Estimates for ideal, clean interfaces

Q: What does estimated r2SCAN+rVV10 give for Be(0001) on CaO(110) (rock salt structure) (remark: this method failed a lab check: a work of adhesion's change between two substrates)?
A: The W_sep is 1.83 J m⁻².

Q: What does estimated r2SCAN+rVV10 give for the Ru(0001)/SnO2(110) interface (remark: this method failed a lab check: work of separation)?
A: The W_sep is 1.95 J m⁻².

Task: estimate the estimated r2SCAN+rVV10 result for Pmmn Cu3Ge(100) on Pbcn V2C(010).
Answer: W_sep 3.53 J m⁻²

Q: What does estimated r2SCAN+rVV10 give for the Ti5Si4(001)/Ba2HfS4(001) interface (remark: this method failed a lab check: work of separation)?
A: The W_sep is 1.56 J m⁻².

Task: estimate the estimated r2SCAN+rVV10 result for I4/mcm Nb5Si3(110) on F-43m ScPtSb(110) (remark: this method failed a lab check: work of separation).
Answer: W_sep 2.88 J m⁻²

Task: estimate the estimated r2SCAN+rVV10 result for the VN(100)/hexagonal CdS(10-10) interface (remark: this method failed a lab check: work of separation).
Answer: W_sep 0.65 J m⁻²

Task: estimate the estimated r2SCAN+rVV10 result for the Y3Ge5(011)/SrRuO3(010) interface.
Answer: W_sep 3.33 J m⁻²

Q: What does estimated r2SCAN+rVV10 give for the TaSi2(0001)/Cu2S(101) interface (remark: this method failed a lab check: work of separation)?
A: The W_sep is 2 J m⁻².

Task: estimate the estimated r2SCAN+rVV10 result for the YB2(10−11) (aluminium diboride structure)/Rh(111) interface (remark: this method has passed no lab check, and failed one on pairs that react).
Answer: W_sep 4.25 J m⁻²

Q: What does estimated r2SCAN+rVV10 give for the tetragonal YSi2(101)/CaP(10-10) interface (remark: this method failed a lab check: work of separation)?
A: The W_sep is 1.75 J m⁻².

Q: What does estimated r2SCAN+rVV10 give for the ZrAl3(001)/Ni3Sn4(100) interface?
A: The W_sep is 3.2 J m⁻².

Task: estimate the estimated r2SCAN+rVV10 result for the GaN(10−10) (wurtzite structure)/V(110) interface (remark: this method failed its lab check).
Answer: W_sep 3.35 J m⁻²

Q: What does estimated r2SCAN+rVV10 give for the Sm(0001)/InSe(0001) (P63/mmc) interface (remark: this method failed a lab check: work of separation)?
A: The W_sep is 2.07 J m⁻².

Task: estimate the estimated r2SCAN+rVV10 result for the Bi2Al4O9(010)/BiOBr(001) interface.
Answer: W_sep 0.18 J m⁻²

Q: What does estimated r2SCAN+rVV10 give for the MoP(0001)/cubic CdS(111)A interface (remark: this method failed a lab check: work of separation)?
A: The W_sep is 2.45 J m⁻².

Q: What does estimated r2SCAN+rVV10 give for the BaAl2Te4(100)/CaCd2Sb2(10-11) interface?
A: The W_sep is 0.3 J m⁻².